Estimates only: a machine-learned model predicted what each named method would give, and no value below is a calculation or measurement. Some random noise has been added.

[ML-predicted r²SCAN+rVV10] The interfacial work of separation for a film of W (110) on PtSi (111) (MnP type) with 11.3 H atoms per square nanometre at the interface (remark: this method has passed no lab check, and failed one on pairs that react) is 2.1 J m⁻².
For a vacancy of La next to Cd on Al's site in rhombohedral LaAlO3 (R-3c), the binding energy (positive if they attract) (between neutral defects) expected from ML-predicted hybrid DFT (HSE06) is -0.2 eV.
When an Au–Nb defect pair (Au_i–Nb_i) in cubic zinc(II) selenide is treated with ML-predicted hybrid DFT (HSE06), the binding energy (positive if they attract) (between neutral defects) is 1.81 eV.
With ML-predicted hybrid DFT (HSE06), the interstitial binding energy (relative to the existing neutral cluster and a distant neutral interstitial, positive if bound) for the Hf interstitial trapped by the vacancy-centred Bi4V cluster in Ge is about 1.1 eV.
For the E$_{bind}$ for neutral defects (positive if bound) for interstitial S next to interstitial Sc in zinc-blende SiGe (F-43m, an ordered alloy), the ML-predicted hybrid DFT (HSE06) value is 1.5 eV.
Checked the ML-predicted hybrid DFT (HSE06) pairing energy for neutral defects (energy released on pairing) for the Ni$_{i}$–Al$_{i}$ pair in Si-I and got about 0.68 eV.
With the ML-predicted hybrid DFT (HSE06) functional, the pair dissociation energy (energy needed to split the neutral pair into isolated neutral defects) for one Zr atom adsorbed on the sheet as a nearest neighbour of the Mo monovacancy in monolayer MoSe₂ works out to about 6.9 eV.
When the (H$_\text{Ge}$ + Al$_\text{i}$) complex in zinc blende Si$_{0.5}$Ge$_{0.5}$ (F$\bar{4}$3m, an ordered alloy) is treated with ML-predicted hybrid DFT (HSE06), the association energy for neutral pair from neutral constituents (energy released on pairing) is 4.51 eV.
ML-predicted hybrid DFT (HSE06) | the Al$_\text{Si}$-Ag$_\text{Si}$ associate in silicon | E$_{b}$ (neutral pair from neutral constituents, energy released on pairing) | about 1.0 eV
Method: ML-predicted hybrid DFT (HSE06); property: binding energy of the complex (neutral defects, energy cost of separating the pair); structure: Ca replacing Si adjacent to S replacing Ge in zinc-blende SiGe (atomically ordered alloy); value: 3.08 eV.
